Estimates for ideal, clean interfaces

ML-r²SCAN+rVV10 gives a cubic FeNi3(111)/bcc Cs(111) junction a work of interfacial separation of 0.9 J/m².
ML-r²SCAN+rVV10 predicts that a body-centered tetragonal In(101)/orthorhombic LaRh(111) junction has a work of interfacial separation of 1.91 J/m².
ML-r²SCAN+rVV10 predicts that a rhombohedral Y2C(0001)/rhombohedral Ti8C5(01-12) junction has a work of interfacial separation of 2.36 J/m².
ML-r²SCAN+rVV10 gives a hexagonal Ru2B3(10-12)/orthorhombic YSi(010) junction a work of interfacial separation of 3.01 J/m².